Properties predicted by machine learning for real and hypothetical materials

Task: estimate the ML model of a learned potential result for non-crystalline Se0.76Si0.13S0.08Sb0.03.
Answer: density 3.6 g/cm³

Q: What does an ML model of a learned potential give for non-crystalline Si0.54Al0.46O1.77?
A: The density is 2.4 g/cm³.

Task: estimate the ML model of a learned potential result for non-crystalline lanthanum scandium aluminum oxynitride (Sc/(La+Sc+Al) = 0.11, Al/(La+Sc+Al) = 0.05, N/(N+O) = 0.37).
Answer: density 5.5 g/cm³

Q: What does an ML model of a learned potential give for non-crystalline Ge0.71Ta0.18La0.11O2.03?
A: The density is 4.4 g/cm³.

Task: estimate the ML model of a learned potential result for non-crystalline Si0.49Sc0.33Al0.13Ta0.05O1.79.
Answer: density 3.1 g/cm³

Q: What does an ML model of a learned potential give for amorphous Ge23As11Se38Te28?
A: The density is 4.6 g/cm³.

Q: What does an ML model of a learned potential give for amorphous Sb13Mn4Te83?
A: The density is 5.9 g/cm³.

Q: What does an ML model of a learned potential give for non-crystalline Se0.76Ge0.2S0.04?
A: The density is 3.9 g/cm³.

Task: estimate the ML model of a learned potential result for non-crystalline Al0.39La0.35Si0.17Ta0.09O1.67.
Answer: density 4.8 g/cm³

Task: estimate the ML model of a learned potential result for non-crystalline Se0.62As0.21Ge0.09Ga0.08.
Answer: density 4.3 g/cm³

Task: estimate the ML model of a learned potential result for amorphous Sb38Ge8Se41Te13.
Answer: density 5.3 g/cm³

Q: What does an ML model of a learned potential give for amorphous Se70Al18Ta9Sc3 oxide?
A: The density is 3.8 g/cm³.

Q: What does an ML model of a learned potential give for non-crystalline Te0.71Sb0.29?
A: The density is 6.1 g/cm³.

Task: estimate the ML model of a learned potential result for non-crystalline scandium silicon oxynitride (Si/(Sc+Si) = 0.28, N/(N+O) = 0.4).
Answer: density 3.7 g/cm³

Task: estimate the ML model of a learned potential result for non-crystalline S0.59Sb0.16Se0.15As0.06Ge0.04.
Answer: density 3.5 g/cm³

Q: What does an ML model of a learned potential give for amorphous Si84Ta16 oxynitride with 19% N?
A: The density is 3.3 g/cm³.

Q: What does an ML model of a learned potential give for non-crystalline Si0.36La0.29Ta0.26Ti0.09O1.98?
A: The density is 5.1 g/cm³.

Task: estimate the ML model of a learned potential result for non-crystalline Al0.6Si0.26Y0.14O1.63.
Answer: density 3.1 g/cm³

Task: estimate the ML model of a learned potential result for non-crystalline S0.52As0.24Te0.12Se0.07Ge0.05.
Answer: density 3.4 g/cm³

Task: estimate the ML model of a learned potential result for non-crystalline As0.49Se0.41Ge0.1.
Answer: density 4.3 g/cm³

Task: estimate the ML model of a learned potential result for non-crystalline Te-Sb (30 at.% Sb, balance Te).
Answer: density 6.1 g/cm³

Task: estimate the ML model of a learned potential result for amorphous Sb89Sc11 oxynitride with 35% N.
Answer: density 5.1 g/cm³

Task: estimate the ML model of a learned potential result for non-crystalline Se0.56Te0.21Ge0.18As0.05.
Answer: density 4.4 g/cm³

Q: What does an ML model of a learned potential give for non-crystalline tellurium titanium oxynitride (Ti/(Te+Ti) = 0.26, N/(N+O) = 0.4)?
A: The density is 4.7 g/cm³.